Surrogate-model predictions

According to estimated r2SCAN+rVV10, Fm-3m Ir(111) on I4/mcm Ta2B(001) has a work of separation of 6.19 J/m². According to estimated r2SCAN+rVV10, P213 CoSi(100) on Pm-3m YMg(100) has a work of separation of 3.11 J/m². According to estimated r2SCAN+rVV10, Pm-3n W(111) on P-3m1 La2O2Se(0001) (remark: this method failed a lab check: work of separation) has a work of separation of 2.8 J/m². According to estimated r2SCAN+rVV10, ScSi(001) (Cmcm) deposited on TiSi<sub>2</sub>(111) (Fddd) has a work of separation of 2.24 J/m². According to estimated r2SCAN+rVV10, CoAl(111) (Pm-3m) deposited on Pt<sub>3</sub>Ge<sub>2</sub>(100) (Pnma) has a work of separation of 4.12 J/m². According to estimated r2SCAN+rVV10, CaPdF<sub>6</sub>(01-12) (R-3) deposited on Li<sub>2</sub>O(111) (Fm-3m) has a work of separation of 0.89 J/m². According to estimated r2SCAN+rVV10, Pnma LaGaO3(100) on Fm-3m NaCl(110) has a work of separation of 1 J/m². At the estimated r2SCAN+rVV10 level, Fe(100) (Im-3m) deposited on PbSe(111) (Fm-3m) (remark: this method failed a lab check: work of separation) shows a work of separation of 1.53 J/m². According to estimated r2SCAN+rVV10, Mo<sub>3</sub>Si(100) (Pm-3n) deposited on Zr<sub>2</sub>InN(0001) (P6<sub>3</sub>/mmc) has a work of separation of 4.16 J/m². According to estimated r2SCAN+rVV10, CuAu(101) on rutile-structured GeO<sub>2</sub>(101) (remark: this method failed a lab check: a work of adhesion's change between two substrates) has a work of separation of 1.04 J/m². According to estimated r2SCAN+rVV10, AlGaN<sub>2</sub>(100) (Pmc2<sub>1</sub>) [wurtzite (11-20)] deposited on Mg<sub>3</sub>P<sub>2</sub>O<sub>8</sub>(011) (P2<sub>1</sub>/c) has a work of separation of 1.01 J/m². At the estimated r2SCAN+rVV10 level, CaCrO<sub>4</sub>(100) (I4<sub>1</sub>/amd) deposited on ThSiO<sub>4</sub>(100) (I4<sub>1</sub>/amd) shows a work of separation of 1.5 J/m². According to estimated r2SCAN+rVV10, P6/mmm LaGa2(0001) on P4/mmm FeNi(101) has a work of separation of 3.36 J/m². According to estimated r2SCAN+rVV10, Fm-3m InTe(100) on F-43m ScNiSb(100) (remark: this method failed a lab check: work of separation) has a work of separation of 1.64 J/m². According to estimated r2SCAN+rVV10, P42/mnm IrO2(110) on Pm-3m TiIr3(100) has a work of separation of 4.1 J/m². At the estimated r2SCAN+rVV10 level, MoP(0001) (P-6m2) deposited on Ni<sub>2</sub>Si(101) (Pnma) shows a work of separation of 4.85 J/m². According to estimated r2SCAN+rVV10, Ti<sub>3</sub>Se<sub>4</sub>(11-20) (P6<sub>3</sub>/m) deposited on Th(100) (Fm-3m) has a work of separation of 1.75 J/m². At the estimated r2SCAN+rVV10 level, Pd<sub>3</sub>S(111) (Cmcm) deposited on Pt(111) (Fm-3m) shows a work of separation of 3.08 J/m². At the estimated r2SCAN+rVV10 level, PtSn<sub>2</sub>(111) (Fm-3m) deposited on GaP(110) (F-43m) (remark: this method failed a lab check: work of separation) shows a work of separation of 0.86 J/m². At the estimated r2SCAN+rVV10 level, P63/mmc Pm(0001) on Pnma LaCrO3(100) (remark: this method failed a lab check: work of separation) shows a work of separation of 2.45 J/m². At the estimated r2SCAN+rVV10 level, HoTl(110) (Pm-3m) deposited on MgO(100) (Fm-3m) (remark: this method failed a lab check: work of separation) shows a work of separation of 0.76 J/m². At the estimated r2SCAN+rVV10 level, NbIr<sub>3</sub>(110) (Pm-3m) deposited on YSi<sub>2</sub>(10-10) (P6/mmm) shows a work of separation of 4.82 J/m². At the estimated r2SCAN+rVV10 level, Ag<sub>2</sub>BaSnS<sub>4</sub>(100) (I222) deposited on Ba<sub>2</sub>NF(0001) (R-3m) shows a work of separation of 1.03 J/m². At the estimated r2SCAN+rVV10 level, GeS(100) (Pnma) deposited on CaMg<sub>2</sub>N<sub>2</sub>(10-11) (P-3m1) shows a work of separation of 0.9 J/m². At the estimated r2SCAN+rVV10 level, HfN(100) (Fm-3m) deposited on BiI<sub>3</sub>(0001) (R-3) (remark: this method failed a lab check: work of separation) shows a work of separation of 0.9 J/m². At the estimated r2SCAN+rVV10 level, TaO<sub>2</sub>(110) (P4<sub>2</sub>/mnm) deposited on Ta<sub>2</sub>Ni(110) (I4/mcm) shows a work of separation of 3.29 J/m². According to estimated r2SCAN+rVV10, Rh(100) (Fm-3m) deposited on YZn(111) (Pm-3m) has a work of separation of 4.37 J/m². According to estimated r2SCAN+rVV10, P63mc MoN(10-10) on Fm-3m LiCl(100) (remark: this method failed a lab check: work of separation) has a work of separation of 0.71 J/m². At the estimated r2SCAN+rVV10 level, As<sub>2</sub>Se<sub>3</sub>(010) (P2<sub>1</sub>/c) deposited on Lu<sub>2</sub>WO<sub>6</sub>(001) (P2/c) shows a work of separation of 0.4 J/m². According to estimated r2SCAN+rVV10, Al(001) on Sn-ended Ti2SnC(0001) (211 MAX structure) (remark: this method has passed no lab check, and failed one on pairs that react) has a work of separation of 1.81 J/m². According to estimated r2SCAN+rVV10, Nb(110) (Im-3m) deposited on LaZn(110) (Pm-3m) has a work of separation of 2.73 J/m². At the estimated r2SCAN+rVV10 level, Im-3m Nb(110) on I4/mmm Ca2ZnN2(110) (remark: this method failed a lab check: work of separation) shows a work of separation of 2.61 J/m².